Output of a DFT surrogate for real and hypothetical materials (not simulated directly):

[ML-r2SCAN with HSE06's shift] amorphous Al0.41Ca0.24B0.22Si0.13O1.445 (remark: a learned potential made the glass; this method failed a lab check): refractive index at 633 nm = 1.61
[ML-r2SCAN with HSE06's shift] amorphous S80B9C11 at 2.200 g/cm³ (remark: a learned potential made the glass; this method failed a lab check): refractive index at 633 nm = 2.34
[ML-r2SCAN with HSE06's shift] amorphous Hf0.65Ga0.2Ta0.15O1.975 (remark: a learned potential made the glass; this method failed a lab check): refractive index at 633 nm = 2.07
[ML-r2SCAN with HSE06's shift] amorphous Hf0.52Sr0.3Ti0.18O1.7 (remark: a learned potential made the glass; this method failed a lab check): refractive index at 633 nm = 2.00